1. BaTi2Be3Al4O14 (space group Cmcm, No. 63), (150) slab: an ML model of the study of adsorption in HSE06+D4 (starting from r²SCAN's structures) ΔE_ads of H (HSE06-D4) -0.2 eV
2. In0.125Al0.6875Ga0.1875N/AlGaN (Al fraction 0.1875) interface (substrate: ZnO(0001)): ML-HSE06 + SOC (remark: this method failed a lab check) valence-band offset (In0.125Al0.6875Ga0.1875N minus Al0.1875Ga0.8125N) -0.2 eV
3. Ca3ZnON2 (space group P4/mmm, No. 123), at 300 kelvin: ML-r²SCAN monoisotopic lattice thermal conductivity 10 W/mK
4. RaSm2PtO5 (space group P4/mbm), Pt vacancy, in the growth that favours it most: ML-r²SCAN with HSE06 band edges (remark: further charges may be stable) defect formation energy at mid-gap 0.1 eV
5. La4Hf6Ga3Ir5Au2 (space group I-42d, No. 122), (101) slab: ML-r²SCAN surface energy per unit area 1.5 J/m^2
6. SrMo2O7 (space group P2/c, No. 13): ML-r²SCAN+U, with HSE06's ε∞ static dielectric constant 9
7. Cs4Mg2Te3Se (space group P42mc, No. 105): ML-r²SCAN and r²SCAN+rVV10 static dielectric constant 8
8. non-crystalline GaAlTiOx (Ga:Al:Ti = 53:34:13): ML-r²SCAN (remark: a learned potential made the glass) form. energy -2.7 eV/atom